Surrogate-model predictions

[ML-r²SCAN+rVV10] FeRh(100) on top of BiCuS₂(001) (remark: this method failed a lab check: work of separation): work of separation = 2.88 J/m²
[ML-r²SCAN+rVV10] TaGe₂(0001) on top of ThTe(111): work of separation = 2.51 J/m²
[ML-r²SCAN+rVV10] Fm-3m Ir(111) on Pm-3n Nb3Sn(110): work of separation = 5.83 J/m²
[ML-r²SCAN+rVV10] Hf(0001)/SrHfO₃(001) (orthorhombic perovskite type) interface (remark: this method failed a lab check: a work of adhesion's change between two substrates): work of separation = 2.18 J/m²
[ML-r²SCAN+rVV10] In(101)/Mg-ended MgB₂(0001) (aluminium diboride type) interface (remark: this method has passed no lab check, and failed one on pairs that react): work of separation = 1.45 J/m²
[ML-r²SCAN+rVV10] MoP(101̄1) on top of Ga(001): work of separation = 2.47 J/m²
[ML-r²SCAN+rVV10] Ag(111) on top of Ir₂P(111): work of separation = 2.48 J/m²
[ML-r²SCAN+rVV10] BaAg₅(101̄0) on top of TaB₂(101̄1): work of separation = 1.62 J/m²
[ML-r²SCAN+rVV10] Sr(001)/MoB(110) (α-MoB type) interface (remark: this method has passed no lab check, and failed one on pairs that react): work of separation = 1.94 J/m²
[ML-r²SCAN+rVV10] Pt₂B(0001) on top of YCu₅(101̄0): work of separation = 3.98 J/m²
[ML-r²SCAN+rVV10] Fm-3m Pd(100) on I4/mmm SnF4(001) (remark: this method failed a lab check: work of separation): work of separation = 0.45 J/m²
[ML-r²SCAN+rVV10] P4/mbm Hf3Si2(111) on P4/mmm MnIr(112): work of separation = 4.02 J/m²
[ML-r²SCAN+rVV10] Al₄CO₄(010) on top of LaGaO₃(110): work of separation = 2.63 J/m²
[ML-r²SCAN+rVV10] cubic CuI(110) on top of LaYO₃(100): work of separation = 0.93 J/m²
[ML-r²SCAN+rVV10] NaNO₃(101̄1) on top of ZnAs(001): work of separation = 0.25 J/m²
[ML-r²SCAN+rVV10] Na(110)/YPO₄(100) (zircon type) interface (remark: this method failed a lab check: a work of adhesion's change between two substrates): work of separation = 0.65 J/m²
[ML-r²SCAN+rVV10] Ir(100) on top of Ba₂PdF₆(100) (remark: this method failed a lab check: work of separation): work of separation = 1.09 J/m²
[ML-r²SCAN+rVV10] RuAl(110)/Ga-ended Ti₂GaC(0001) (211 MAX type) interface (remark: this method has passed no lab check, and failed one on pairs that react): work of separation = 3.81 J/m²
[ML-r²SCAN+rVV10] Pm-3m ErMg(111) on Pa-3 MgSe2(100) (remark: this method failed a lab check: work of separation): work of separation = 3.43 J/m²
[ML-r²SCAN+rVV10] ThCl₄(001) on top of MgSe(100): work of separation = 0.5 J/m²
[ML-r²SCAN+rVV10] Pm-3m HfRu(110) on Fm-3m InTe(111): work of separation = 1.99 J/m²
[ML-r²SCAN+rVV10] La(111)/TaN(101̄1) (ε-TaN structure) interface (remark: this method has passed no lab check, and failed one on pairs that react): work of separation = 2.97 J/m²
[ML-r²SCAN+rVV10] ZrH₂(101) on top of WC(101̄0): work of separation = 3.74 J/m²
[ML-r²SCAN+rVV10] YMg(111) on top of Hf₂S(0001): work of separation = 2.68 J/m²